Estimated by a model fitted to DFT

Calculations on Fm-3m Cu(110) on R-3 BaSnF6(10-10) with estimated r2SCAN+rVV10 (remark: this method failed a lab check: work of separation) yield a W_sep of 0.42 J/m2.
With estimated r2SCAN+rVV10, we obtain for Pm-3m ErMg(111) on P-3m1 SrMg2As2(0001) (remark: this method failed a lab check: work of separation) a W_sep of 1.52 J/m2.